crystal & space group & case & theory & remark & result \\
\hline
ordered Sn$_{0.25}$Ge$_{0.5}$Si$_{0.25}$ (1 0 0) & No. 122 & - & ML-r2SCAN+rVV10 & - & ionization potential 4.83 eV \\
bilayer RhBr3 & - & - & ML-r2SCAN+rVV10 & this method failed a lab check & work of separation 0.227 J/m² \\
Na3Au3Sn2 & R-3m & - & ML-r2SCAN+rVV10 & - & shear modulus 16.1 GPa \\
Nd2TeO & R3m & (0001) surface & ML-RPBE & - & adsorption energy of Cl by RPBE -2.78 eV \\